Estimates for ideal, clean interfaces

## ZrRu(100)/barium metasilicate (001)
ML-r2SCAN+rVV10 results
remark: this method failed a lab check: work of separation
separation work: 1.2 J/m²

## Pm-3m ScPd3(100) on Pm-3m BaSnO3(110)
ML-r2SCAN+rVV10 results
remark: this method failed a lab check: work of separation
separation work: 2.3 J/m²

## P-31c Ti3O(0001) on Fm-3m PrN(100)
ML-r2SCAN+rVV10 results
remark: this method failed a lab check: work of separation
separation work: 2.7 J/m²

## bismuth niobate (010)/tin diselenide (0001)
ML-r2SCAN+rVV10 results
separation work: 0.2 J/m²

## lanthanum nitride (100)/barium carbonate (101)
ML-r2SCAN+rVV10 results
separation work: 0.7 J/m²

## platinum(111)/ilmenite-type calcium stannate (0001)
ML-r2SCAN+rVV10 results
remark: this method failed a lab check: work of separation
separation work: 0.8 J/m²

## hafnium dihydride (112)/strontium stannate (001)
ML-r2SCAN+rVV10 results
remark: this method failed a lab check: work of separation
separation work: 3.3 J/m²

## I-42d CuInSe2(101) on Fm-3m AgBr(111)
ML-r2SCAN+rVV10 results
separation work: 0.6 J/m²

## lead(111)/Fe3Al2Si4(001)
ML-r2SCAN+rVV10 results
separation work: 2.1 J/m²

## Pnma MoGe2(101) on I4/mmm Bi2O2Se(112)
ML-r2SCAN+rVV10 results
remark: this method failed a lab check: work of separation
separation work: 1.2 J/m²

## Ti3B4(001)/cesium germanium iodide (11-20)
ML-r2SCAN+rVV10 results
remark: this method failed a lab check: work of separation
separation work: 1.5 J/m²

## Fd-3m C(110) on I-42d CuBSe2(110)
ML-r2SCAN+rVV10 results
separation work: 1.2 J/m²

## actinium(100)/vanadium phosphide (10-10)
ML-r2SCAN+rVV10 results
separation work: 2.4 J/m²

## TbMg(100)/magnesium indium sulfide (100)
ML-r2SCAN+rVV10 results
remark: this method failed a lab check: work of separation
separation work: 3.5 J/m²

## copper gallium sulfide (101)/Bi2Al4O9(010)
ML-r2SCAN+rVV10 results
separation work: 0.4 J/m²

## dimolybdenum carbide (010)/cobalt(II) fluoride (100)
ML-r2SCAN+rVV10 results
remark: this method failed a lab check: work of separation
separation work: 1.9 J/m²

## Pm-3m LaSn3(100) on Fm-3m HoN(100)
ML-r2SCAN+rVV10 results
remark: this method failed a lab check: work of separation
separation work: 1.5 J/m²

## KErS2(0001)/silicon(100)
ML-r2SCAN+rVV10 results
separation work: 0.4 J/m²

## yttrium diboride (10-11)/neodymium antimonide (100)
ML-r2SCAN+rVV10 results
separation work: 1.4 J/m²

## Pm-3n Nb3Sn(100) on Pm-3m TbMg(100)
ML-r2SCAN+rVV10 results
separation work: 2.9 J/m²

## chromium aluminum carbide (0001)/Cu3Al(001)
ML-r2SCAN+rVV10 results
separation work: 4.3 J/m²

## P3121 GaAsO4(0001) on P63/mmc Zr2N2S(0001)
ML-r2SCAN+rVV10 results
separation work: 1.7 J/m²

## tungsten diselenide (0001)/gallium antimonide (111)B
ML-r2SCAN+rVV10 results
separation work: 0.3 J/m²

## I4/mmm HfH2(101) on Pcca BiGaO3(010)
ML-r2SCAN+rVV10 results
remark: this method failed a lab check: work of separation
separation work: 0.3 J/m²

## V3Ge(100)/sodium bifluoride (11-20)
ML-r2SCAN+rVV10 results
remark: this method failed a lab check: work of separation
separation work: 0.9 J/m²

## yttrium monosilicide (001)/YGe(001)
ML-r2SCAN+rVV10 results
separation work: 2.7 J/m²

## Cr5B3(112)/BaAgP(0001)
ML-r2SCAN+rVV10 results
remark: this method failed a lab check: work of separation
separation work: 1.5 J/m²

## Fm-3m HfN(100) on R-3m NaYS2(0001)
ML-r2SCAN+rVV10 results
remark: this method failed a lab check: work of separation
separation work: 0.4 J/m²

## I41md NbP(103) on Cmcm Nb2B3(010)
ML-r2SCAN+rVV10 results
separation work: 4.3 J/m²

## PaIr3(100)/arsenic telluride (100)
ML-r2SCAN+rVV10 results
remark: this method failed a lab check: work of separation
separation work: 3.2 J/m²

## ZrNi3(0001)/calcium dialuminate (100)
ML-r2SCAN+rVV10 results
remark: this method failed a lab check: work of separation
separation work: 1.4 J/m²

## vanadium(110)/aluminum tantalate (010)
ML-r2SCAN+rVV10 results
remark: this method failed a lab check: work of separation
separation work: 2.3 J/m²